Estimated by a model fitted to DFT

Calculations on a Cu(110)/Ca2Ge(001) stack with ML-r2SCAN+rVV10 (remark: this method failed a lab check: work of separation) yield a work of separation of 1.84 J/m².
Calculations on a TiAlN2(001) [rock salt (100)]/Y2BiO2(001) stack with ML-r2SCAN+rVV10 yield a work of separation of 1.68 J/m².
With ML-r2SCAN+rVV10, we obtain for a CrO2(100)/MoP(10-10) stack a work of separation of 1.96 J/m².
With ML-r2SCAN+rVV10, we obtain for a NiSb(0001)/Sb2Te(0001) stack a work of separation of 1.69 J/m².
With ML-r2SCAN+rVV10, we obtain for a HfIr3(100)/PrMg(111) stack a work of separation of 4.17 J/m².
Calculations on Pmmn TaNi3(100) on Pm-3m YbIn(100) with ML-r2SCAN+rVV10 yield a work of separation of 2.96 J/m².
With ML-r2SCAN+rVV10, we obtain for an YB2(10-11)/Ni3Sn4(001) stack a work of separation of 2.26 J/m².
With ML-r2SCAN+rVV10, we obtain for a NbGa3(101)/CoSn2(101) stack a work of separation of 2.07 J/m².
Calculations on a TaC(100)/bcc W(111) stack with ML-r2SCAN+rVV10 yield a work of separation of 3.56 J/m².
With ML-r2SCAN+rVV10, we obtain for a SrMg2As2(0001)/NaF(100) stack a work of separation of 0.53 J/m².
Calculations on I41/a BaMoO4(101) on R-3m KPrO2(0001) with ML-r2SCAN+rVV10 yield a work of separation of 0.74 J/m².
Calculations on P4/nmm ZrSiSe(001) on Pnma ZrPtGe(101) with ML-r2SCAN+rVV10 yield a work of separation of 1.13 J/m².
Calculations on a HoRh(110)/Au(111) stack with ML-r2SCAN+rVV10 yield a work of separation of 2.79 J/m².
With ML-r2SCAN+rVV10, we obtain for Pm-3m TiRu(110) on I4/mmm VNi3(101) a work of separation of 4.93 J/m².
Calculations on a NbIr3(110)/ScAl3(100) stack with ML-r2SCAN+rVV10 yield a work of separation of 5.58 J/m².
With ML-r2SCAN+rVV10, we obtain for Li(110) on top of rutile-structured IrO2(110) (remark: this method has passed no lab check, and failed one on pairs that react) a work of separation of 3.49 J/m².